Estimated by a model fitted to DFT

When HfSe2(0001) covered by SnO2(110) is calculated with ML-r2SCAN+rVV10, the work of interfacial separation is 0.3 J/m2.

When Gd2O3(110) covered by GdAlO3(100) is calculated with ML-r2SCAN+rVV10, the work of interfacial separation is 1.2 J/m2.

We ran ML-r2SCAN+rVV10 on Rh(001) on BaO(001) (remark: this method failed a lab check: a work of adhesion's change between two substrates) and found that its work of separation (WoS) is 1.3 J/m2.

When ScB12(100) covered by HfMo2(100) is calculated with ML-r2SCAN+rVV10, the work of interfacial separation is 6.3 J/m2.

We ran ML-r2SCAN+rVV10 on K3Bi(10-10) covered by V2O5(001) and found that its work of interfacial separation is 1.5 J/m2.

We ran ML-r2SCAN+rVV10 on Ac2O3(0001) covered by Nd(0001) (remark: this method failed a lab check: work of separation) and found that its work of interfacial separation is 1.3 J/m2.

When Tl(10-10) covered by CuAu(001) is calculated with ML-r2SCAN+rVV10, the work of interfacial separation is 1.9 J/m2.

When Ba2ZrO4(110) covered by W2C(101) is calculated with ML-r2SCAN+rVV10 (remark: this method failed a lab check: work of separation), the work of interfacial separation is 2.2 J/m2.

We ran ML-r2SCAN+rVV10 on AlInN2(010) [wurtzite (10-10)] covered by Ru2Si(001) (remark: this method failed a lab check: work of separation) and found that its work of interfacial separation is 2.5 J/m2.

When Cu3Au(111) on NbB(111) is calculated with ML-r2SCAN+rVV10 (remark: this method has passed no lab check, and failed one on pairs that react), the work of separation (WoS) is 3.3 J/m2.

When Pm-3m SrHg(100) on R-3 CaMgC2O6(10-14) is calculated with ML-r2SCAN+rVV10 (remark: this method failed a lab check: work of separation), the work of interfacial separation is 0.7 J/m2.

When Pm-3m ZrRh3(100) on P21/m HfS3(001) is calculated with ML-r2SCAN+rVV10 (remark: this method failed a lab check: work of separation), the work of interfacial separation is 2.1 J/m2.